Properties predicted by machine learning for possibly hypothetical materials (not calculations).

When hexagonal Sc5 Si3 (#193) is calculated with ML-r2SCAN, the predicted E_gap with SO coupling is 0.01 eV.
When orthorhombic Cu2 Ge1 Hg1 Sb2 Se2 (#42) is calculated with ML-r²SCAN+rVV10, the predicted E_gap with SO coupling is 0.00 eV.